A fitted model's guesses.

Calculations on $\mathrm{V_{Cu}}$[0] in ScCuO$_{2}$ in P6$_{3}$/mmc, hexagonal (Cu-rich conditions) with ML-DFT (r2SCAN) yield a formation enthalpy of 1.23 eV.
With ML-DFT (r2SCAN), we obtain for $\mathrm{V_{Fe}}$[0] in CrFeO$_{4}$F in P2$_{1}$/c, monoclinic (Fe-rich conditions) a formation enthalpy of 8.31 eV.